formula	symmetry	system	method	remark	result
In0.3125Al0.6875As0.3125Sb0.6875/In0.5Ga0.5Sb heterojunction on a (001) GaSb substrate	-	-	ML-HSE06 + SOC	this method failed a lab check	valence band step from the second layer to the first layer -0.6 eV
Ti3SiC2 on Si(110), with Zr segregated at the interface	-	-	ML-r2SCAN with HSE06 band edges	this method failed a lab check	n-type SBH 0.4 eV
CoInTaSe3	P21/m	(11-2) surface	ML-DFT (r2SCAN)	-	r²SCAN adsorption energy of H 0.3 eV
Co4Li2O7	P-1, no. 2	-	ML-DFT (PBEsol)	-	high-frequency dielectric constant 9
AlPdIrTi	P-3, no. 147	-	ML-PBEsol + SOC	-	intrinsic resistivity at 300 K 67 μΩ cm
Ra2P	I4/mmm, no. 139	Ra_P + P_Ra antisite pair, charge: 0	ML-DFT (r2SCAN)	-	total energy change on exchanging the positions of two nearby atoms 4.1 eV
VTiTb2O6	P4/mnc, no. 128	-	ML-DFT (r2SCAN)	-	E_f -3.4 eV atom⁻¹
W2Ti3TaLa2N8	P2_1/c, no. 14	point defect V_N[0], N-rich	ML-DFT (r2SCAN)	-	energy of formation 2.0 eV
BeCdTe2	R3m	Be migration by the vacancy mechanism, charge: 2, path: the easiest	ML-HSE06 on a learned potential's paths	-	E_m 1.2 eV
a-Mg-W-Sn-Si-O (cation ratio Mg:W:Sn:Si = 72:13:8:7)	-	-	ML-r2SCAN+rVV10	a learned potential made the glass	per-atom formation energy -2.7 eV atom⁻¹
K2BaMnV2O8	P-3m1	(01-12) surface	ML-DFT (r2SCAN)	-	r²SCAN adsorption energy of O 1.5 eV
amorphous Hf42Ti38Fe20 oxide	-	-	ML-r2SCAN+rVV10	a learned potential made the glass	per-atom formation energy -3.3 eV atom⁻¹
BiAl0.75Sc0.25O3/LaAlO3 on KTaO3(001)	-	-	an ML model of a dielectric-dependent hybrid + SOC	this method failed a lab check	valence band step from the second layer to the first layer 0.6 eV
CuAuFe2	Cmmm, no. 65	-	ML-DFT (r2SCAN)	-	E_f 0.1 eV atom⁻¹
Ta3Ti5N12	Pm, no. 6	-	ML-DFT (r2SCAN)	-	E_f -1.4 eV atom⁻¹
Sb2TeSe2	Pnma, no. 62	(0 0 1) surface plane	ML-RPBE	-	RPBE adsorption energy of H 0.9 eV